Estimates for ideal, clean interfaces

| Compound | Method | Remark | Result |
|---|---|---|---|
| R-3m barium hexafluorosilicate (11-20)/R-3 chromium germanium telluride (0001) interface | ML-r2SCAN+rVV10 | - | work of separation per unit area 0.24 J/m^2 |
| Pbcn rhodium(III) sulfide (010)/Fddd SrN6(011) interface | ML-r2SCAN+rVV10 | - | work of separation per unit area 0.73 J/m^2 |
| Cmcm YGe(111)/Pm-3m yttrium hexaboride (110) interface | ML-r2SCAN+rVV10 | - | work of separation per unit area 2.33 J/m^2 |
| film of calcium(001) on dimolybdenum nitride (100) (anti-anatase type) | ML-r2SCAN+rVV10 | this method has passed no lab check, and failed one on pairs that react | interface separation energy 1.86 J/m^2 |
| AgMg(110) on ReO3(110) (rhenium trioxide structure) | ML-r2SCAN+rVV10 | this method has passed no lab check, and failed one on pairs that react | interface separation energy 1.57 J/m^2 |
| I4/m CsAgO(110)/Pnma LaAsTe(001) interface | ML-r2SCAN+rVV10 | - | work of separation per unit area 0.63 J/m^2 |
| Pm-3m YMg(110)/Pm-3m nickel monoaluminide (110) interface | ML-r2SCAN+rVV10 | - | work of separation per unit area 2.51 J/m^2 |
| Fm-3m dirhodium phosphide (110)/Cmcm BaPd(010) interface | ML-r2SCAN+rVV10 | - | work of separation per unit area 1.49 J/m^2 |
| P4/mmm platinum manganese (001)/Pm-3m Cu3Au(110) interface | ML-r2SCAN+rVV10 | - | work of separation per unit area 3.12 J/m^2 |
| Fm-3m lead(100)/P21/m Pt6Si5(001) interface | ML-r2SCAN+rVV10 | - | work of separation per unit area 1.89 J/m^2 |
| Fm-3m YB12(111) on P63/mmc MoSe2(0001) | ML-r2SCAN+rVV10 | this method failed a lab check: work of separation | work of separation per unit area 0.38 J/m^2 |
| Pm-3m TaIr3(100)/I41/a barium tungstate (112) interface | ML-r2SCAN+rVV10 | this method failed a lab check: work of separation | work of separation per unit area 1.42 J/m^2 |
| Im-3m molybdenum(110)/R-3m strontium nitride iodide (0001) interface | ML-r2SCAN+rVV10 | this method failed a lab check: work of separation | work of separation per unit area 0.61 J/m^2 |
| Im-3m tantalum(100)/Fm-3m platinum(100) interface | ML-r2SCAN+rVV10 | - | work of separation per unit area 5.78 J/m^2 |
| P-3m1 platinum diselenide (0001)/Pa-3 SrN2O6(111) interface | ML-r2SCAN+rVV10 | this method failed a lab check: work of separation | work of separation per unit area 0.21 J/m^2 |
| Pm-3m ZrIr3(110)/P4/nmm thorium oxyselenide (001) interface | ML-r2SCAN+rVV10 | this method failed a lab check: work of separation | work of separation per unit area 2 J/m^2 |
| I4/m Nb5Se4(110)/P21/c XeF3(10-1) interface | ML-r2SCAN+rVV10 | this method failed a lab check: work of separation | work of separation per unit area 2.99 J/m^2 |
| Im-3m Ta(110) on P-3m1 CaCd2Sb2(01-11) | ML-r2SCAN+rVV10 | this method failed a lab check: work of separation | work of separation per unit area 2.21 J/m^2 |
| C2/m Pt3Si(110) on P-3m1 La2O2S(0001) | ML-r2SCAN+rVV10 | this method failed a lab check: work of separation | work of separation per unit area 1.35 J/m^2 |
| R-3 MgTiO3(01-12) on P-4m2 Si3Ge(112) [diamond structure (110)] | ML-r2SCAN+rVV10 | - | work of separation per unit area 1.42 J/m^2 |
| P4/mmm BaNb7O9(001)/P-3m1 tantalum hemicarbide (0001) interface | ML-r2SCAN+rVV10 | - | work of separation per unit area 2.07 J/m^2 |
| P63/mmc Ti2GaC(0001)/P-3m1 magnesium chloride (0001) interface | ML-r2SCAN+rVV10 | this method failed a lab check: work of separation | work of separation per unit area 0.44 J/m^2 |
| R-3m Ti8C5(01-12)/Fm-3m silver(111) interface | ML-r2SCAN+rVV10 | - | work of separation per unit area 2.1 J/m^2 |
| Pnma strontium stannate (010)/Pnma La2TiO5(001) interface | ML-r2SCAN+rVV10 | - | work of separation per unit area 1.52 J/m^2 |
| I4/mmm NbPd3(101)/I41/amd dimolybdenum nitride (100) interface | ML-r2SCAN+rVV10 | - | work of separation per unit area 4.09 J/m^2 |
| Ca(111) on LiYF4(112) (scheelite structure) | ML-r2SCAN+rVV10 | this method failed a lab check: a work of adhesion's change between two substrates | interface separation energy 0.6 J/m^2 |
| I4/mmm NbPd3(001) on Pna21 ZnCl2(100) | ML-r2SCAN+rVV10 | this method failed a lab check: work of separation | work of separation per unit area 1.52 J/m^2 |
| Pm-3m TbZn(111)/Cmc21 disilicon dinitride oxide (010) interface | ML-r2SCAN+rVV10 | this method failed a lab check: work of separation | work of separation per unit area 3.3 J/m^2 |
| Fm-3m lanthanum monoselenide (100)/Pm-3m cobalt aluminide (100) interface | ML-r2SCAN+rVV10 | - | work of separation per unit area 3.08 J/m^2 |
| Pm-3m ZrRh3(110)/Pm-3n Mo3Ga(110) interface | ML-r2SCAN+rVV10 | - | work of separation per unit area 5.61 J/m^2 |
| Cmcm Zr3AlN(010)/Fm-3m nickel(111) interface | ML-r2SCAN+rVV10 | - | work of separation per unit area 4.41 J/m^2 |
| Cmcm CaAg(001) on Pm-3m ScAl3(100) | ML-r2SCAN+rVV10 | - | work of separation per unit area 2.02 J/m^2 |